Machine-learning estimates, not calculations

1. MgAg(110)/bcc W(110) stack: ML-estimated r2SCAN+rVV10 work of separation (WoS) 3.12 J/m2